Surrogate-model predictions

| crystal | method | remark | result |
|---|---|---|---|
| P-62m TaN(11-20) on Pm-3m CoAl(100) | ML-estimated r²SCAN+rVV10 | - | work of separation (WoS) 4.25 J m⁻² |
| orthorhombic RuP2(101)/trigonal TiS2(0001) junction | ML-estimated r²SCAN+rVV10 | - | work of separation (WoS) 0.97 J m⁻² |
| hexagonal BN(0001)/orthorhombic TlAgTe(001) junction | ML-estimated r²SCAN+rVV10 | - | work of separation (WoS) 0.26 J m⁻² |
| orthorhombic YGe3(010)/cubic SrSe(100) junction | ML-estimated r²SCAN+rVV10 | this method failed a lab check: work of separation | work of separation (WoS) 0.68 J m⁻² |
| AlN(11−20) (wurtzite structure) with a Rh(001) overlayer | ML-estimated r²SCAN+rVV10 | this method failed its lab check | interfacial cleavage energy 2.7 J m⁻² |
| ε-GaSe(0001)/rhombohedral SmSI(0001) junction | ML-estimated r²SCAN+rVV10 | - | work of separation (WoS) 0.18 J m⁻² |
| bcc Nb(110)/orthorhombic YF3(111) junction | ML-estimated r²SCAN+rVV10 | this method failed a lab check: work of separation | work of separation (WoS) 1.01 J m⁻² |
| cubic TiPtGe(110)/rhombohedral KPrS2(10-14) junction | ML-estimated r²SCAN+rVV10 | - | work of separation (WoS) 1.18 J m⁻² |
| Pm-3m ErMg(100) on Fd-3m SrPd2(110) | ML-estimated r²SCAN+rVV10 | - | work of separation (WoS) 3.04 J m⁻² |
| cubic CoAl(110)/orthorhombic Na2PtO2(010) junction | ML-estimated r²SCAN+rVV10 | this method failed a lab check: work of separation | work of separation (WoS) 1.3 J m⁻² |
| trigonal Co2AlSi2(11-20)/tetragonal Hf2Si(001) junction | ML-estimated r²SCAN+rVV10 | - | work of separation (WoS) 3.99 J m⁻² |
| orthorhombic Zn2SnO4(001) [spinel (100)]/orthorhombic Ba2PdF6(100) junction | ML-estimated r²SCAN+rVV10 | - | work of separation (WoS) 1.31 J m⁻² |
| fcc Pb(100)/orthorhombic GeS(100) junction | ML-estimated r²SCAN+rVV10 | this method failed a lab check: work of separation | work of separation (WoS) 0.46 J m⁻² |
| I-42d SiO2(101) on Fddd RuGa2(010) | ML-estimated r²SCAN+rVV10 | - | work of separation (WoS) 2.41 J m⁻² |
| CsCl-type LiTl(111)/hexagonal Zr(0001) junction | ML-estimated r²SCAN+rVV10 | - | work of separation (WoS) 2.1 J m⁻² |
| spinel Mg2GeO4(110)/zinc-blende BeTe(110) junction | ML-estimated r²SCAN+rVV10 | - | work of separation (WoS) 2.13 J m⁻² |